Estimates, from a fitted model

For each compound: ML-estimated electrical resistivity [microhm-centimetres]; ML-estimated formation enthalpy [eV/atom]; ML-estimated Debye temperature Θ_D [K]
Ce3Si11Au23, 53, -0.30, 190
YGaPt4, 86, -0.8, 260
SmIn3Si, 53, -0.42, 200
AuPSc, 81, -1.0, 290
PrTa3Pt3, 83, -0.70, 240
Pt3Si, 88, -0.59, 250
CePtIn3.1Zn0.9, 36.8, -0.62, 220
Y2HoRh6, 39.9, -0.70, 290
Cr2P6Pd9, 116, -0.50, 260
PRh, 80, -0.71, 410
La3SnB, 90, -0.55, 220
PrCrAs3, 174, -0.78, 280
La2Rh2O7, 514, -2.3, 420
CeB (space group Cmcm, No. 63), 75, -0.49, 310
ZrNi1.54Si0.46, 122, -0.73, 410
La2.7Al0.3Ni2B2N2.92, 70, -1.1, 360
InSc2Ge2 (space group P4/mbm, No. 127), 58, -0.72, 310
CoZn12, 15.7, -0.09, 320
CePd2Sn (space group Fm-3m, No. 225), 116, -0.9, 200
Ni3Se3.4O0.6, 114, -0.40, 280
NaAl0.94Ga0.06Si, 1789, -0.19, 370
Ce11Co4In9, 127, -0.51, 190
Te3Rh2, 67, -0.42, 230
Hf3O2, 93, -2.3, 370
YCoAsO, 201, -1.9, 360
Ru0.194Rh0.776Te2, 133, -0.41, 250
Tl2Ni3Se2, 123, -0.25, 190
SrOs2Ge2, 117, -0.30, 260
SrTi6, 100, 0.05, 320
SiBPd, 58, -0.27, 410
Ge6RuMg2, 94, -0.23, 340
Zr5HgSb3, 121, -0.8, 280